Estimates for ideal, clean interfaces

## InBO3 (10-14) [R-3c] with a Pt (111) [Fm-3m] overlayer
ML-estimated r2SCAN+rVV10 results
remark: this method failed a lab check: work of separation
work of separation per unit area: 1.2 J/m²

## Pm-3m CoAl(111) on P-3m1 CaMg2N2(0001)
ML-estimated r2SCAN+rVV10 results
remark: this method failed a lab check: work of separation
work of separation per unit area: 1.9 J/m²

## I4/mmm MoSi2(101) on Fm-3m Al(111)
ML-estimated r2SCAN+rVV10 results
work of separation per unit area: 2.4 J/m²

## RbIO3 (11-20) [R3m] with a CoPt (100) [P4/mmm] overlayer
ML-estimated r2SCAN+rVV10 results
remark: this method failed a lab check: work of separation
work of separation per unit area: 2.2 J/m²

## Cs (110) [Im-3m] with a Sc3InN (110) [Pm-3m] overlayer
ML-estimated r2SCAN+rVV10 results
work of separation per unit area: 0.5 J/m²

## P63/mmc PtSb(10-10) on Cmce CoGe2(110)
ML-estimated r2SCAN+rVV10 results
work of separation per unit area: 1.6 J/m²

## Co2FeAl (111) [Fm-3m] with an Ir2Si (001) [Pnma] overlayer
ML-estimated r2SCAN+rVV10 results
work of separation per unit area: 4.2 J/m²

## C2/m TaAs2(10-1) on Fm-3m Ca(111)
ML-estimated r2SCAN+rVV10 results
work of separation per unit area: 2.3 J/m²

## HgF2 (111) [Fm-3m] with a SrTe (100) [Fm-3m] overlayer
ML-estimated r2SCAN+rVV10 results
work of separation per unit area: 1.4 J/m²

## ZrS2 (0001) [P-3m1] with a TiGa3 (101) [I4/mmm] overlayer
ML-estimated r2SCAN+rVV10 results
remark: this method failed a lab check: work of separation
work of separation per unit area: 0.8 J/m²

## Pm-3m Ni3Si(111) on P21/c As2Se3(010)
ML-estimated r2SCAN+rVV10 results
remark: this method failed a lab check: work of separation
work of separation per unit area: 1.3 J/m²

## Cu3Ge (001) [Pmmn] with a Ti3SiC2 (0001) [P63/mmc] overlayer
ML-estimated r2SCAN+rVV10 results
work of separation per unit area: 4 J/m²

## Te (10-10) [P3121] with a CuAl2 (101) [I4/mcm] overlayer
ML-estimated r2SCAN+rVV10 results
remark: this method failed a lab check: work of separation
work of separation per unit area: 1.1 J/m²

## Cu2CdGeS4 (010) [Pmn21] with a GaSe (0001) [P-6m2] overlayer
ML-estimated r2SCAN+rVV10 results
work of separation per unit area: 0.3 J/m²

## MgCu2 (111) [Fd-3m] with a Co (111) [Fm-3m] overlayer
ML-estimated r2SCAN+rVV10 results
work of separation per unit area: 3.6 J/m²

## P-1 Fe3Al2Si3(001) on P-3m1 La2O3(0001)
ML-estimated r2SCAN+rVV10 results
work of separation per unit area: 1.5 J/m²